Compound & Method & Remark & Static dielectric constant ε0 \\
\hline
amorphous Si64Co36 oxynitride with 27% N & ML-DFT (r2SCAN) & a learned potential made the glass & 7.29 \\
melt-quenched amorphous (SiO₂)₀.₆₈₄(Nb₂O₅)₀.₃₁₆ & ML-DFT (r2SCAN) & a learned potential made the glass & 9.2 \\